Machine-learning estimates, not calculations

| crystal | method | remark | interfacial work of separation [J/m2] |
|---|---|---|---|
| Li(100) [Im-3m]/TaSb2(10-1) [C2/m] interface | ML-predicted r2SCAN+rVV10 | - | 1.8 |
| Fm-3m NaI(100) on I41/a HfGeO4(001) | ML-predicted r2SCAN+rVV10 | - | 0.26 |
| PdCoO2(0001) [R-3m]/Pd2Si(0001) [P-62m] interface | ML-predicted r2SCAN+rVV10 | - | 4.24 |
| Ta2N(0001) [P-31m]/RbPrSe2(10-14) [R-3m] interface | ML-predicted r2SCAN+rVV10 | this method failed a lab check: work of separation | 1.55 |
| Fe3C(010) [Pnma]/CuGaSe2(101) [I-42d] interface | ML-predicted r2SCAN+rVV10 | this method failed a lab check: work of separation | 2.22 |
| SnSe(100) [Pnma]/Ge2As2Te5(0001) [P-3m1] interface | ML-predicted r2SCAN+rVV10 | - | 0.33 |
| LaPO4(001) covered by Cd(0001) | ML-predicted r2SCAN+rVV10 | this method failed a lab check: a work of adhesion's change between two substrates | 0.43 |
| Sn-terminated SrSnO3(010) covered by Mg(0001) | ML-predicted r2SCAN+rVV10 | this method failed a lab check: a work of adhesion's change between two substrates | 2.53 |
| BeSiN2(010) [Pna21]/Ge2ON2(010) [Cmc21] interface | ML-predicted r2SCAN+rVV10 | - | 3.95 |
| V3Si(100) [Pm-3n]/NdPt2(111) [Fd-3m] interface | ML-predicted r2SCAN+rVV10 | - | 3.72 |
| Rh(100) [Fm-3m]/MgCu2(110) [Fd-3m] interface | ML-predicted r2SCAN+rVV10 | - | 3.94 |
| Pm-3m NbRh3(100) on Fm-3m NbC(100) | ML-predicted r2SCAN+rVV10 | - | 3.67 |
| Zn2SnO4(100) [Imma] [spinel (110)]/AlSb(110) [F-43m] interface | ML-predicted r2SCAN+rVV10 | - | 1.72 |
| CaGeN2(100) [I-42d]/BaWO4(101) [I41/a] interface | ML-predicted r2SCAN+rVV10 | - | 0.94 |
| Co2FeAl(110) [Fm-3m]/BeF2(01-11) [P3121] interface | ML-predicted r2SCAN+rVV10 | this method failed a lab check: work of separation | 0.7 |
| MnIr(101) [P4/mmm]/Ta2N(0001) [P-31m] interface | ML-predicted r2SCAN+rVV10 | - | 5.3 |
| HfN(001) covered by Ir(001) | ML-predicted r2SCAN+rVV10 | this method has passed no lab check, and failed one on pairs that react | 4.56 |
| Hf2Ge(101) [I4/mcm]/Ta2C(0001) [P-3m1] interface | ML-predicted r2SCAN+rVV10 | - | 4.13 |
| ZnSb(010) [Pbca]/LaSF(001) [P4/nmm] interface | ML-predicted r2SCAN+rVV10 | - | 0.43 |
| BaTe3(001) [P-421m]/SiS2(010) [Ibam] interface | ML-predicted r2SCAN+rVV10 | - | 0.16 |
| R-3m Pt2Te3(0001) on I-42m Ag2BaGeS4(100) | ML-predicted r2SCAN+rVV10 | this method failed a lab check: work of separation | 0.31 |
| AlInP2(112) [P-4m2] [zincblende (110)]/SrTe(100) [Fm-3m] interface | ML-predicted r2SCAN+rVV10 | - | 0.38 |
| P-3m1 Ta2C(10-10) on Pnma ZrGe(001) | ML-predicted r2SCAN+rVV10 | - | 3.91 |
| TaSb2(20-1) [C2/m]/TiN(100) [Fm-3m] interface | ML-predicted r2SCAN+rVV10 | - | 1.23 |
| IrO2(101) [P42/mnm]/ZrIr3(100) [Pm-3m] interface | ML-predicted r2SCAN+rVV10 | - | 4.37 |
| Ni3Sn4(20-1) [C2/m]/K2PtS2(011) [Immm] interface | ML-predicted r2SCAN+rVV10 | this method failed a lab check: work of separation | 0.66 |
| Ta2C(10-10) [P-3m1]/ZnSiN2(100) [Pna21] interface | ML-predicted r2SCAN+rVV10 | this method failed a lab check: work of separation | 4.36 |
| Fm-3m KCl(110) on Fm-3m Xe(111) | ML-predicted r2SCAN+rVV10 | - | 0.12 |
| Pb(111) [Fm-3m]/SrSe(100) [Fm-3m] interface | ML-predicted r2SCAN+rVV10 | this method failed a lab check: work of separation | 0.47 |
| CoSn2(100) [I4/mcm]/GaSb(110) [F-43m] interface | ML-predicted r2SCAN+rVV10 | this method failed a lab check: work of separation | 0.88 |
| Pm-3m ErMg(100) on Fd-3m NdMg2(111) | ML-predicted r2SCAN+rVV10 | - | 1.97 |
| baddeleyite-type HfO2(−111) covered by Y(0001) | ML-predicted r2SCAN+rVV10 | this method failed a lab check: a work of adhesion's change between two substrates | 1.95 |